Learned estimates of DFT results for real and hypothetical materials (not first-principles results):

| compound | symmetry | functional | result |
|---|---|---|---|
| YTi4In3 | P4/mmm, no. 123 | ML-DFT (r2SCAN) | average imaginary part of the interband relative permittivity (800–2500 nm) 34.9 |
| Ti2Te9Se2 | C2 | ML-r²SCAN+rVV10 shifted to the HSE06 gap | refractive index at a wavelength of 589 nm 4.28 |